Estimates for ideal, clean interfaces

According to ML-estimated r²SCAN+rVV10, the Na(110)/rock salt-structured CaO(110) interface (remark: this method failed a lab check: a work of adhesion's change between two substrates) has a work of separation of 0.8 J m-2.
At the ML-estimated r²SCAN+rVV10 level, trigonal SrSb₂O₆(101̄2)/tetragonal CaWO₄(001) shows a work of separation of 1 J m-2.
At the ML-estimated r²SCAN+rVV10 level, cubic CuS₂(110)/cubic Au(100) shows a work of separation of 1.1 J m-2.
According to ML-estimated r²SCAN+rVV10, Fm-3m Li3Sb(110) on R-3m RbLaSe2(10-14) has a work of separation of 0.7 J m-2.
According to ML-estimated r²SCAN+rVV10, cubic Ge(110)/tetragonal CuBSe₂(101) has a work of separation of 1.2 J m-2.
At the ML-estimated r²SCAN+rVV10 level, orthorhombic CaSO₄(100)/cubic TbNiSb(110) shows a work of separation of 1 J m-2.
According to ML-estimated r²SCAN+rVV10, orthorhombic NiB(111)/orthorhombic SrNbO₃(010) has a work of separation of 2 J m-2.
According to ML-estimated r²SCAN+rVV10, hexagonal Co(0001)/hexagonal SrAg₅(0001) has a work of separation of 2.5 J m-2.
At the ML-estimated r²SCAN+rVV10 level, tetragonal HgCdTe₂(100) [zincblende (110)]/rhombohedral MgPdF₆(011̄2) shows a work of separation of 0.6 J m-2.
According to ML-estimated r²SCAN+rVV10, Pnma Cr3C2(100) on Cmcm YGe3(010) has a work of separation of 4 J m-2.
According to ML-estimated r²SCAN+rVV10, P63/m Nb3S4(10-10) on Cmc21 Sr2Nb2O7(010) (remark: this method failed a lab check: work of separation) has a work of separation of 1.2 J m-2.
At the ML-estimated r²SCAN+rVV10 level, hexagonal Re(101̄0)/tetragonal MnAl(201) shows a work of separation of 4.2 J m-2.
According to ML-estimated r²SCAN+rVV10, I4/mcm Fe2B(001) on Pm-3n Nb3Sn(100) has a work of separation of 4.5 J m-2.
At the ML-estimated r²SCAN+rVV10 level, hexagonal YCu₅(0001)/cubic CuI(100) (remark: this method failed a lab check: work of separation) shows a work of separation of 1.1 J m-2.
At the ML-estimated r²SCAN+rVV10 level, Pnma Nb2C(011) on I4/mmm NbGa3(001) shows a work of separation of 3 J m-2.
According to ML-estimated r²SCAN+rVV10, orthorhombic MoP₂(010)/orthorhombic CrB(111) has a work of separation of 2.3 J m-2.
According to ML-estimated r²SCAN+rVV10, Ti(0001) on W2C(101) (ζ-Fe2N structure) (remark: this method has passed no lab check, and failed one on pairs that react) has a work of separation of 5.4 J m-2.
At the ML-estimated r²SCAN+rVV10 level, hexagonal LaZn₅(0001)/cubic Rb₂Se(111) (remark: this method failed a lab check: work of separation) shows a work of separation of 0.7 J m-2.
At the ML-estimated r²SCAN+rVV10 level, cubic CdF₂(111)/rhombohedral CrGeTe₃(0001) shows a work of separation of 0.4 J m-2.
At the ML-estimated r²SCAN+rVV10 level, tetragonal W₅Si₃(110)/trigonal GeO₂(101̄1) (remark: this method failed a lab check: work of separation) shows a work of separation of 2.5 J m-2.
According to ML-estimated r²SCAN+rVV10, the Ca(111)/rock salt-structured SrO(001) interface (remark: this method failed a lab check: a work of adhesion's change between two substrates) has a work of separation of 0.8 J m-2.
According to ML-estimated r²SCAN+rVV10, cubic CoAl(110)/tetragonal NbRu(111) has a work of separation of 4.4 J m-2.
At the ML-estimated r²SCAN+rVV10 level, cubic Pd(110)/monoclinic ZnSiO₃(110) (remark: this method failed a lab check: work of separation) shows a work of separation of 1.2 J m-2.
At the ML-estimated r²SCAN+rVV10 level, cubic LaRh₂(111)/trigonal MgAl₂C₂(0001) (remark: this method failed a lab check: work of separation) shows a work of separation of 2.1 J m-2.
According to ML-estimated r²SCAN+rVV10, cubic RhSi(100)/cubic TlBr(110) (remark: this method failed a lab check: work of separation) has a work of separation of 0.7 J m-2.
According to ML-estimated r²SCAN+rVV10, Pmn21 WTe2(001) on Pnma MoGe2(001) has a work of separation of 1.3 J m-2.
At the ML-estimated r²SCAN+rVV10 level, cubic TlBr(110)/rhombohedral Sr₂NBr(101̄4) shows a work of separation of 0.7 J m-2.
According to ML-estimated r²SCAN+rVV10, tetragonal TiAl(110)/cubic C(111) (remark: this method failed a lab check: work of separation) has a work of separation of 5.5 J m-2.
At the ML-estimated r²SCAN+rVV10 level, I4/mmm VNi3(001) on Pnma PrScO3(101) (remark: this method failed a lab check: work of separation) shows a work of separation of 2.3 J m-2.
According to ML-estimated r²SCAN+rVV10, orthorhombic IrGe(011)/trigonal ZrTe₂(0001) has a work of separation of 0.7 J m-2.
According to ML-estimated r²SCAN+rVV10, cubic TiW(100) [bcc (100)]/trigonal Ag₂F(101̄0) has a work of separation of 3.4 J m-2.
At the ML-estimated r²SCAN+rVV10 level, I4/mmm Y2BiO2(101) on R-3m SrSn2As2(0001) shows a work of separation of 0.6 J m-2.